Rough figures, taken from calculations and perturbed at random

compound & space group & system & functional & result \\
\hline
alpha-Al2O3 & - & single F atom replacing O immediately neighbouring F substituting for O & approximate HSE06 & ε(+2/0) measured down from the conduction band edge 1.43 eV \\
4H-SiC & P63mc & As_Si-F_i pair & approximate HSE06 & binding energy at E_F = the valence band's top -0.33 eV \\